Surrogate-model predictions

the ZrSi2 (001) (Cmcm)/HoMg (110) (Pm-3m) interface was studied in ML-estimated r²SCAN+rVV10, where its work of separation equals 2.5 J/m².

Within ML-estimated r²SCAN+rVV10, Cr(110) on Ru-ended RuSi(111) (caesium chloride structure) (remark: this method has passed no lab check, and failed one on pairs that react) is found to have a work of separation of 4.03 J/m².

the ZrSiS (001) (P4/nmm)/LaCuOS (001) (P4/nmm) interface was studied in ML-estimated r²SCAN+rVV10 (remark: this method failed a lab check: work of separation), where its work of separation equals 0.9 J/m².

the Sr (0001) (P63/mmc)/Th2N2Te (102) (I4/mmm) interface was studied in ML-estimated r²SCAN+rVV10 (remark: this method failed a lab check: work of separation), where its work of separation equals 0.85 J/m².

the YGa2 (0001) (P6/mmm)/Ru (10-11) (P63/mmc) interface was studied in ML-estimated r²SCAN+rVV10, where its work of separation equals 3.65 J/m².

Within ML-estimated r²SCAN+rVV10, the InP (100) (F-43m)/Pb2ZrTiO6 (110) (I4mm) [perovskite (100)] interface is found to have a work of separation of 1.23 J/m².

Within ML-estimated r²SCAN+rVV10, the Cu6Sn5 (100) (C2/c)/La2BiO2 (101) (I4/mmm) interface is found to have a work of separation of 1.16 J/m².

the Si (110) (Fd-3m)/InGaP2 (112) (P-4m2) [zincblende (110)] interface was studied in ML-estimated r²SCAN+rVV10, where its work of separation equals 2.47 J/m².

the TaSi2 (0001) (P6422)/BaZnOS (011) (Cmcm) interface was studied in ML-estimated r²SCAN+rVV10 (remark: this method failed a lab check: work of separation), where its work of separation equals 1.27 J/m².

the Co2Si (101) (Pnma)/BeSiN2 (010) (Pna21) interface was studied in ML-estimated r²SCAN+rVV10 (remark: this method failed a lab check: work of separation), where its work of separation equals 2.66 J/m².

Within ML-estimated r²SCAN+rVV10, Pm-3m TbMg(100) on Fm-3m ThP(100) is found to have a work of separation of 1.85 J/m².

the GaSe (0001) (P-6m2)/MgGeO3 (11-1) (C2/c) interface was studied in ML-estimated r²SCAN+rVV10, where its work of separation equals 0.37 J/m².

the TiGe2 (111) (Fddd)/SrGa4 (101) (I4/mmm) interface was studied in ML-estimated r²SCAN+rVV10, where its work of separation equals 1.63 J/m².

the LiCl (100) (Fm-3m)/TaRuSb (110) (F-43m) interface was studied in ML-estimated r²SCAN+rVV10, where its work of separation equals 0.61 J/m².

Within ML-estimated r²SCAN+rVV10, the CaO2H2 (0001) (P-3m1)/Li2Te (110) (Fm-3m) interface is found to have a work of separation of 0.25 J/m².

Within ML-estimated r²SCAN+rVV10, the InSb (111)A (F-43m)/KLaTe2 (0001) (R-3m) interface is found to have a work of separation of 0.4 J/m².

Within ML-estimated r²SCAN+rVV10, the LuIr2 (100) (Fd-3m)/Ru (10-10) (P63/mmc) interface is found to have a work of separation of 4.41 J/m².

the Zr (10-11) (P63/mmc)/YPt3 (110) (Pm-3m) interface was studied in ML-estimated r²SCAN+rVV10, where its work of separation equals 5.47 J/m².

the Mg (10-11) (P63/mmc)/V2B3 (010) (Cmcm) interface was studied in ML-estimated r²SCAN+rVV10, where its work of separation equals 3.22 J/m².

Within ML-estimated r²SCAN+rVV10, the Mo5Si3 (110) (I4/mcm)/BeSiN2 (010) (Pna21) interface (remark: this method failed a lab check: work of separation) is found to have a work of separation of 2.78 J/m².

the GeO2 (10-10) (P3121)/SiGe (110) (F-43m) interface was studied in ML-estimated r²SCAN+rVV10, where its work of separation equals 2.57 J/m².

Pnma Ni2Si(100) on C2/c ZrMo2O8(20-1) was studied in ML-estimated r²SCAN+rVV10 (remark: this method failed a lab check: work of separation), where its work of separation equals 1.64 J/m².

Within ML-estimated r²SCAN+rVV10, the TaSi2 (0001) (P6422)/RbHoSe2 (10-14) (R-3m) interface (remark: this method failed a lab check: work of separation) is found to have a work of separation of 1.02 J/m².

Pb(001) on TiN(001) (rock salt structure) was studied in ML-estimated r²SCAN+rVV10 (remark: this method has passed no lab check, and failed one on pairs that react), where its work of separation equals 0.8 J/m².

the Hf3Si2 (100) (P4/mbm)/Ru (10-11) (P63/mmc) interface was studied in ML-estimated r²SCAN+rVV10, where its work of separation equals 4.76 J/m².

Within ML-estimated r²SCAN+rVV10, the Pt2B (10-10) (P63/mmc)/MoO3 (100) (Pnma) interface (remark: this method failed a lab check: work of separation) is found to have a work of separation of 1.61 J/m².

the Pd4S (001) (P-421c)/Nb3Te (110) (Pm-3n) interface was studied in ML-estimated r²SCAN+rVV10, where its work of separation equals 5.39 J/m².

Within ML-estimated r²SCAN+rVV10, the HfRu (111) (Pm-3m)/Ta2C (0001) (P-3m1) interface is found to have a work of separation of 5.01 J/m².

Within ML-estimated r²SCAN+rVV10, the YGe3 (010) (Cmcm)/LaCuOS (102) (P4/nmm) interface (remark: this method failed a lab check: work of separation) is found to have a work of separation of 1.65 J/m².

the Mg (10-10) (P63/mmc)/CuAl2 (110) (I4/mcm) interface was studied in ML-estimated r²SCAN+rVV10, where its work of separation equals 1.72 J/m².

P4/nmm PrOCl(001) on F-43m ZnS(110) was studied in ML-estimated r²SCAN+rVV10, where its work of separation equals 0.24 J/m².

Within ML-estimated r²SCAN+rVV10, the YSi2 (103) (I41/amd)/Ca3Ti2O7 (100) (Cmc21) interface (remark: this method failed a lab check: work of separation) is found to have a work of separation of 0.87 J/m².